# Values estimated by a neural network for possibly hypothetical materials

Q: What does ML-HSE give for PbBa(O2)2 (space group C2/m, monoclinic)?
A: The refractive index is 1.95.

Q: What does ML-HSE give for Ba3In2P4 (space group C2/c, monoclinic)?
A: The refractive index is 2.85.

Q: What does ML-r2SCAN and r2SCAN+rVV10 give for AlSiS3 (space group P-31m, trigonal)?
A: The refractive index is 2.39.

Task: estimate the ML-r²SCAN result for Ca2Sr2P2O (space group C2/m, monoclinic).
Answer: refractive index 2.48

Task: estimate the ML-HSE result for Y4Ta2O11 (space group Fm-3m, cubic).
Answer: refractive index 2.04

Q: What does ML-HSE give for K3AsO4 (space group Pmn2_1, orthorhombic)?
A: The refractive index is 1.528.

Q: What does ML-HSE06, on the structure from r2SCAN+U, of the electrons alone, at long wavelengths give for VIO4 (space group Imma, orthorhombic)?
A: The refractive index is 2.19.

Task: estimate the ML-HSE result for ZrTaO4 (space group C2/m, monoclinic).
Answer: refractive index 2.38

Task: estimate the ML-r2SCAN and r2SCAN+rVV10 result for GaGeSe (space group R-3m, rhombohedral).
Answer: refractive index 2.95

Task: estimate the ML-r2SCAN+U and HSE06 result for clinopyroxene CaMnSi2O6.
Answer: refractive index 1.71

Q: What does ML-r2SCAN+rVV10 and PBEsol+U give for MnAl2Te3S (space group P1, triclinic)?
A: The refractive index is 2.69.

Q: What does ML-r2SCAN and r2SCAN+rVV10 give for Na4TiTe4 (space group I-42m)?
A: The refractive index is 2.22.

Q: What does ML-r2SCANh, of the electrons alone, at long wavelengths give for KVO2 (space group P63/mmc)?
A: The refractive index is 2.17.

Task: estimate the ML-r²SCAN result for NaZrGe2RhO8 (space group Pm).
Answer: refractive index 2.00

Q: What does ML-r2SCAN, of the electrons alone, at long wavelengths give for Na4Ca7MgGa4Se16 (space group Imm2, orthorhombic)?
A: The refractive index is 2.32.

Q: What does ML-HSE give for ordered CdSe0.2S0.8 (space group I-4m2, tetragonal)?
A: The refractive index is 2.31.

Task: estimate the ML-HSE result for Zn4Al6O12S (space group I-43m).
Answer: refractive index 1.68

Q: What does ML-r²SCAN give for BaLa2PdO5 (space group Pm, monoclinic)?
A: The refractive index is 2.26.

Q: What does ML-HSE give for SrPtTeO6 (space group P312, trigonal)?
A: The refractive index is 1.96.

Task: estimate the ML-r2SCAN and r2SCAN+rVV10 result for Sr2NiAs2 (space group P-4, tetragonal).
Answer: refractive index 3.47

Task: estimate the ML-r2SCAN, of the electrons alone, at long wavelengths result for Li3MgSiNb3W4O24 (space group P2, monoclinic).
Answer: refractive index 2.13

Q: What does ML-r2SCAN and r2SCAN+rVV10 give for Rb2Hg3Ge5Se14 (space group P1)?
A: The refractive index is 2.51.

Q: What does ML-r2SCANh, of the electrons alone, at long wavelengths give for LuCuO2 (space group R-3m, rhombohedral)?
A: The refractive index is 2.08.

Q: What does ML-r2SCAN and r2SCAN+rVV10 give for SSe4 (space group Cc, monoclinic)?
A: The refractive index is 2.60.